Machine-learning estimates, not calculations

We ran estimated HSE06 hybrid DFT on the O self-interstitial complexed with a Lu substitutional on Hf in monoclinic HfO₂ (remark: shallow levels aren't counted) and found that its (0/−) level relative to the valence band maximum is 1.22 eV.
When an interstitial H atom complexed with an Ag substitutional on Zr in ordered Hf₀.₅Zr₀.₅O₂ (space group Pc) (long-range-ordered alloy) is calculated with ML-estimated HSE06 hybrid DFT, the binding energy Eb for (Ag_Zr–Hᵢ)⁺ formed from Ag_Zr⁰ + Hᵢ⁺ (isolated defects minus complex) is 0.51 eV.